Estimates for ideal, clean interfaces

Calculations on Pm3̄m KZnF₃(100) on R3̄m Ba₃P₂O₈(0001) with ML-estimated r2SCAN+rVV10 yield a work of separation of 0.51 J/m^2.
Calculations on Sr-terminated SrHfO₃(010) covered by Ce(111) with ML-estimated r2SCAN+rVV10 (remark: this method failed a lab check: a work of adhesion's change between two substrates) yield a work of separation of 1.32 J/m^2.
With ML-estimated r2SCAN+rVV10, we obtain for Im3̄m W(110) on I4₁/amd TaBO₄(110) (remark: this method failed a lab check: work of separation) a work of separation of 2.38 J/m^2.
Calculations on P6₃/mmc Zr(0001) on P6₃/mmc Na₃P(101̄0) with ML-estimated r2SCAN+rVV10 (remark: this method failed a lab check: work of separation) yield a work of separation of 1.21 J/m^2.
With ML-estimated r2SCAN+rVV10, we obtain for P4/mmm MnPd(110) on R3̄m PtTe(0001) a work of separation of 1.54 J/m^2.
Calculations on P3̄m1 TiTe₂(0001) on P6₃/mmc Ti(101̄0) with ML-estimated r2SCAN+rVV10 yield a work of separation of 2.09 J/m^2.
Calculations on Pm3̄m LaCd(111) on F4̄3m YPtSb(100) with ML-estimated r2SCAN+rVV10 (remark: this method failed a lab check: work of separation) yield a work of separation of 2.03 J/m^2.
With ML-estimated r2SCAN+rVV10, we obtain for I4/m Zr₅Te₄(100) on Fm3̄m PtIn₂(110) a work of separation of 0.92 J/m^2.